Estimated by a model fitted to DFT

surrogate r2SCAN+rVV10 run on InP (100) [F-43m]/InN (10-10) [P63mc] interface finished: separation work = 1.61 J/m^2
surrogate r2SCAN+rVV10 run on Pnma LaLuO3(100) on Pnma SrZrO3(001) finished: separation work = 2.81 J/m^2
surrogate r2SCAN+rVV10 run on NdHg (100) [Pm-3m]/RbF (100) [Fm-3m] interface (remark: this method failed a lab check: work of separation) finished: separation work = 0.83 J/m^2
surrogate r2SCAN+rVV10 run on Pnma Ir2Si(001) on Cmcm ZrSi(111) finished: separation work = 3.9 J/m^2
surrogate r2SCAN+rVV10 run on MoO3 (100) [Pnma]/Th2N2Te (103) [I4/mmm] interface finished: separation work = 0.96 J/m^2
surrogate r2SCAN+rVV10 run on PtSi (101) [Pnma]/Ga2AsP (112) [P-4m2] [zincblende (110)] interface (remark: this method failed a lab check: work of separation) finished: separation work = 1.51 J/m^2
surrogate r2SCAN+rVV10 run on Co (111) [Fm-3m]/PtGe (011) [Pnma] interface finished: separation work = 2.72 J/m^2
surrogate r2SCAN+rVV10 run on Cs2SnCl6 (111) [Fm-3m]/GeO2 (100) [P42/mnm] interface finished: separation work = 0.24 J/m^2
surrogate r2SCAN+rVV10 run on BAs (111)B [F-43m]/TiS2 (0001) [P-3m1] interface finished: separation work = 0.86 J/m^2
surrogate r2SCAN+rVV10 run on Pt(001) on NiSi(111) (MnP structure) (remark: this method has passed no lab check, and failed one on pairs that react) finished: ideal work of separation (W_sep) = 4.38 J/m^2
surrogate r2SCAN+rVV10 run on ThNiSn (110) [F-43m]/CaO (100) [Fm-3m] interface finished: separation work = 1.08 J/m^2
surrogate r2SCAN+rVV10 run on R3m CsGeI3(11-20) on Fm-3m AgBr(100) finished: separation work = 0.3 J/m^2
surrogate r2SCAN+rVV10 run on P21/c Pd7Se2(001) on R-3m NaHoS2(10-14) (remark: this method failed a lab check: work of separation) finished: separation work = 1.18 J/m^2
surrogate r2SCAN+rVV10 run on CoAl(110) on NbN(001) (rock salt structure) (remark: this method has passed no lab check, and failed one on pairs that react) finished: ideal work of separation (W_sep) = 2.59 J/m^2
surrogate r2SCAN+rVV10 run on ZnAl2Te4 (100) [I-4]/Ba2BiSbO6 (01-12) [R-3] interface finished: separation work = 0.37 J/m^2
surrogate r2SCAN+rVV10 run on Li2S (111) [Fm-3m]/CuInSe2 (101) [I-42d] interface finished: separation work = 0.4 J/m^2